| Formula | Space group | Case | Method | Remark | Result |
|---|---|---|---|---|---|
| Er3AlC | Pm-3m | - | ML-r2SCAN | - | α_V/3 at room temperature 7.5 10⁻⁶/K |
| La14Y8Fe2SiN7 | P3m1, No. 156 | - | ML-r2SCAN+D4 | - | estimated bandgap energy 0.00 eV |
| Ca2ScIn2GaO8 | C2/m | - | ML-HSE06 | - | estimated bandgap energy 3.96 eV |
| GaAl5Te9 | Cm, No. 8 | - | ML-HSE06 | - | estimated bandgap energy 1.24 eV |
| RbKSnO3 | C2/c, No. 15 | aluminum incorporated on the tin sublattice | ML-HSE06 | further charges may be stable | E(+/0) - E_VBM 0.95 eV |
| I-43d yttrium sesquicarbide (110)/Fddd BaAu2C4(011) Schottky contact | - | - | ML-r2SCAN+rVV10 with HSE06 band edges | this method failed a lab check | electron barrier height 0.20 eV |
| amorphous Ge68S19Se13 | - | - | ML-r2SCAN with HSE06's shift | a learned potential made the glass; this method failed a lab check | estimated Tauc optical gap 0.52 eV |
| GaNbO4 (gallium niobate) | Pbcn, No. 60 | (001) slab | ML-r2SCAN | - | γ_surf 1.03 J m-2 |
| RaV2O6 | Pnma, No. 62 | - | ML-r2SCAN | - | electron effective mass 6.3 m_0 |
| BeZnSi2P4 | I-4 | C on P's site | ML-DD-RSH-CAM | further charges may be stable | E(0/−) - E_VBM 0.05 eV |
| Ta5Fe3 | P63/mcm, No. 193 | - | ML-r2SCAN | - | α_V/3 at room temperature 6.4 10⁻⁶/K |
| ordered Sr1.5Ca3.5Au2 | C2/m, No. 12 | (11-1) slab | ML-r2SCAN | - | work function 2.66 eV |
| Pnma germanium monosulfide (100) grown on C2/c bismuth vanadate (010) | - | - | ML-r2SCAN+rVV10 with HSE06 band edges | - | VBM of the film relative to the substrate 2.39 eV |
| K7B7P3O21 | P1, No. 1 | - | ML-r2SCAN | - | estimated bandgap energy 3.24 eV |
| Cs16Na8Gd7BP16 | P-6c2, No. 188 | - | ML-r2SCAN+rVV10 | - | effective mass (holes) 1.86 m_0 |
| Ni3Bi4(PO4)6 | P-1 | (010) surface, from the bulk band edges | ML-HSE06 | - | ionisation energy 7.94 eV |
| KNb0.25Ta0.75O3/NaSb0.5Ta0.5O3 interface, (001) orientation, at the in-plane lattice constant of Sr0.5Pb0.5Zr0.5Sn0.5O3 | - | - | an ML model of a dielectric-dependent hybrid with spin–orbit coupling | this method failed a lab check | VBM of the first layer relative to the second layer 0.43 eV |
| a-S62Se9Sn10W19 | - | - | ML-r2SCAN with HSE06's shift | a learned potential made the glass; this method failed a lab check | estimated Tauc optical gap 1.66 eV |
| AlF3 (aluminium fluoride) | Cmcm, No. 63 | interstitial hydrogen atom | ML-HSE06 | further charges may be stable | E(+/0) - E_VBM 6.99 eV |
| Sr2ZnAs2 | Ibam, No. 72 | calculated at 300 K | ML-r2SCAN+rVV10 | - | lattice thermal conductivity without isotope scattering 2.31 W/m·K |
| Ta2Bi3Se6 | Cm | - | ML-r2SCAN | - | estimated bandgap energy 0.00 eV |
| Rb2O (rubidium monoxide) | Pn-3m, No. 224 | - | ML-r2SCAN+rVV10 | - | ΔE_f -0.97 eV/atom |
| a-La0.52Ti0.21Al0.16B0.11O1.605 | - | - | ML-r2SCAN+rVV10 | a learned potential made the glass | formation energy -3.51 eV/atom |
| P-4m2 Si3Ge(110) [diamond structure (100)]/Fm-3m barium telluride (100) stack | - | - | ML-r2SCAN+rVV10 | this method failed a lab check | work of separation 0.65 J m-2 |
| Sr2IrSi3 | Fmmm, No. 69 | - | ML-r2SCAN | - | ħω_p 3.22 eV |
| La7Ti4OsO21 | P-3c1, No. 165 | (10-12) slab | ML-r2SCAN+U | - | ionisation energy 5.04 eV |
| TaTiAl3V2O14 | P-31c, No. 163 | - | ML-HSE06 | - | electronic contribution to the dielectric constant 4.06 |
| K6VAsO8 | P4/nmm | - | ML-r2SCAN | - | low-frequency dielectric constant 8.3 |
| Ba4AlTaO8 | P21/c, No. 14 | oxygen vacancy, at the allowed chemical potentials that minimize its formation energy | ML-r2SCAN with HSE06 band edges | further charges may be stable | midgap formation energy -0.87 eV |
| a-Sr0.6Te0.26Ta0.14OxNy (N/(N+O) = 0.15) | - | - | ML-r2SCAN | a learned potential made the glass | estimated E_g (with band tails) 2.70 eV |
| NaBrO4·2H2O | P-1, No. 2 | - | ML-r2SCAN and r2SCAN+rVV10 | - | low-frequency dielectric constant 4.72 |
| ordered Na0.75Li0.25DyCu6O8 | Im-3, No. 204 | - | ML-r2SCAN | 4f levels left out | estimated bandgap energy 0.36 eV |